Surrogate-model predictions

* tetragonal PaAs2(001)/cubic Pd(100) interface: ML-predicted r2SCAN+rVV10 work per unit area to separate the interface into two free surfaces 3.5 J/m²
* rhombohedral NaTmS2(10-14)/tetragonal ZrO2(001) interface: ML-predicted r2SCAN+rVV10 work per unit area to separate the interface into two free surfaces 0.8 J/m²
* Fddd TiGe2(111) on P63/mmc Ta2AlC(0001): ML-predicted r2SCAN+rVV10 work per unit area to separate the interface into two free surfaces 3.9 J/m²
* W(100) (Pm-3n)/cubic TiC(100) interface: ML-predicted r2SCAN+rVV10 work per unit area to separate the interface into two free surfaces 4.2 J/m²
* tetragonal YB4(001)/tetragonal BaO2(110) interface: ML-predicted r2SCAN+rVV10 (remark: this method failed a lab check: work of separation) work per unit area to separate the interface into two free surfaces 2.2 J/m²
* cubic NaI(100)/cubic ZrO2(111) interface: ML-predicted r2SCAN+rVV10 work per unit area to separate the interface into two free surfaces 0.3 J/m²
* hexagonal Cd(10-10)/cubic LaCd(110) interface: ML-predicted r2SCAN+rVV10 work per unit area to separate the interface into two free surfaces 1.7 J/m²
* Fm-3m Rh(111) on Fm-3m MgS(100): ML-predicted r2SCAN+rVV10 (remark: this method failed a lab check: work of separation) work per unit area to separate the interface into two free surfaces 1.6 J/m²
* P63/mmc La(0001) on I4/mmm NbPd3(112): ML-predicted r2SCAN+rVV10 work per unit area to separate the interface into two free surfaces 3.1 J/m²
* orthorhombic ScAlO3(110)/orthorhombic Ca2Si(100) interface: ML-predicted r2SCAN+rVV10 work per unit area to separate the interface into two free surfaces 1.6 J/m²
* cubic Mo(110)/monoclinic Nb2Se(100) interface: ML-predicted r2SCAN+rVV10 work per unit area to separate the interface into two free surfaces 3.1 J/m²
* hexagonal Re(10-10)/orthorhombic PtSi(011) interface: ML-predicted r2SCAN+rVV10 work per unit area to separate the interface into two free surfaces 3.7 J/m²
* Fm-3m Ca(111) on Pnma SrCaSi(001): ML-predicted r2SCAN+rVV10 (remark: this method failed a lab check: work of separation) work per unit area to separate the interface into two free surfaces 0.9 J/m²
* rhombohedral Pt2Te3(0001)/tetragonal Pt2Si(101) interface: ML-predicted r2SCAN+rVV10 work per unit area to separate the interface into two free surfaces 1.6 J/m²
* cubic NiSi2(111)/hexagonal Nb3S4(10-10) interface: ML-predicted r2SCAN+rVV10 work per unit area to separate the interface into two free surfaces 1.6 J/m²
* hexagonal AuSn(10-10)/tetragonal V5Si3(110) interface: ML-predicted r2SCAN+rVV10 work per unit area to separate the interface into two free surfaces 2.7 J/m²